# Predictions of a model fitted to DFT (not calculations)

[ML-r2SCAN] Na3Al5Cu4GeSe10 [P21]: maximum longitudinal piezoelectric modulus e = 0.23 C m⁻²
[ML-r2SCAN with spin–orbit coupling] Cs2TeBrClF4 [P21/c]: r2SCAN band gap with spin-orbit coupling = 4.07 eV
[ML-r2SCAN+rVV10 and r2SCAN] AgGa3As2Te2 [P-4m2]: maximum g33 over all directions = 10 mV m/N
[ML-r2SCAN shifted to the HSE06 gap] Sr2TiV2SbAsO14 [P1, #1]: ideal solar conversion efficiency of a 0.5 micron thick PV cell without phonon-assisted absorption = 0.1 %
[ML-r2SCAN and r2SCAN+rVV10] C10H24BrN2AgO5 [C2, #5]: birefringence δ = 0.049
[ML-HSE06] PbCdF4 (lead cadmium fluoride) [P4/mmm, #123]: predicted smallest valence-to-conduction band separation at the same k-point = 5.12 eV
[ML-r2SCAN with HSE06 band edges] SrAlF5 (strontium aluminum fluoride) [C2/c, #15], H in an interstitial position, under the most favorable growth conditions for the defect (remark: further charges may be stable): formation energy in the 0 charge state with the Fermi level at the valence band maximum = 3.38 eV
[ML-r2SCAN] La30MgSn3Ir17Rh9 [Cmcm, #63]: free-carrier plasma energy without interband screening = 1.91 eV
[ML-HSE06] Ca2ZrSnO6 (calcium zirconium tin oxide) [C2/m, #12]: reflectance in the transparent region below the gap = 0.104
[ML-r2SCAN+U shifted to the HSE06 gap] ZrNiO3 (zirconium nickel oxide) [P21/c, #14]: birefringence in the long-wavelength limit = 0.059
[ML-r2SCAN] YIn3Se3 [P-31m]: compressional wave velocity = 2.95 km/s
[ML-r2SCAN] Yb3Nd2Cu20Au5 intermetallic [I4/mmm, #139]: reflectivity at the dip = 50.8 %
[ML-r2SCAN] Sr7Y2 [P-31m]: Drude plasma energy (maximum over directions) = 1.70 eV
[ML-r2SCAN+rVV10] C2H6S2 [Fdd2, #43]: density of states effective mass of holes = 6.0 m_0
[ML-r2SCAN] VW2Ir3 intermetallic [Pmmm, #47]: transverse wave speed cT = 3.08 km/s
[ML-r2SCAN] Zr2FeLa intermetallic [P4/mmm, #123]: maximum spin moment within an atomic sphere = 1.86 μ_B